Machine-learning estimates (not first-principles results):

Within ML-r²SCAN+rVV10, Y$_{2}$OSeF$_{2}$ [P6$_{3}$/m, No. 176] is found to have an enthalpy of formation of -3.75 eV per atom.
Within ML-r²SCAN, MgHf2In5 [Pbam] is found to have an enthalpy of formation of -0.20 eV per atom.
AcLaTc$_{2}$Se$_{4}$O$_{16}$ [Pc, No. 7] was studied in ML-r²SCAN+U, where its enthalpy of formation equals -1.81 eV per atom.
the barium nickel silicide Ba$_{2}$NiSi [P2$_{1}$/m, No. 11] was studied in ML-r²SCAN, where its enthalpy of formation equals -0.31 eV per atom.
the molybdenum gallium tin carbide Mo$_{4}$GaSnC$_{2}$ [P$\bar{6}$m2, No. 187] was studied in ML-r²SCAN, where its enthalpy of formation equals -0.05 eV per atom.
Within ML-r²SCAN, Ca6Pd3PtO12 [P-1] is found to have an enthalpy of formation of -2.08 eV per atom.
Within ML-r²SCAN+rVV10, C$_{10}$H$_{9}$Cl$_{4}$N$_{3}$Pt [P2$_{1}$/m, No. 11] is found to have an enthalpy of formation of -0.18 eV per atom.
Within ML-r²SCAN+rVV10, K3BiPu2S6 [C2/m] is found to have an enthalpy of formation of -1.64 eV per atom.
Cs$_{2}$Ba$_{2}$CdPtSe$_{3}$ [P$\bar{1}$, No. 2] was studied in ML-r²SCAN+rVV10, where its enthalpy of formation equals -1.41 eV per atom.
Within ML-r²SCAN+rVV10, AgC$_{2}$N$_{3}$ (silver dicyanamide) [P$\bar{3}$, No. 147] is found to have an enthalpy of formation of 0.26 eV per atom.
Within ML-r²SCAN, Zr$_{4}$SbAs$_{2}$P [P$\bar{6}$m2, No. 187] is found to have an enthalpy of formation of -1.29 eV per atom.
the iron tin germanide Fe$_{2}$SnGe [P2$_{1}$2$_{1}$2, No. 18] was studied in ML-r²SCAN, where its enthalpy of formation equals 0.12 eV per atom.